Values estimated by a neural network for known or invented materials (not simulated directly):

[ML-r2SCAN+rVV10 with HSE06 band edges] C6H12O2 in P-1, N on O's site (remark: further charges may be stable): transition level ε(0/−) measured down from the CBM = 2.9 eV
[ML-DD-RSH-CAM] Mo2SeS3 in P3m1, no. 156, Se vacancy (remark: further charges may be stable): transition level ε(0/−) measured down from the CBM = 0.3 eV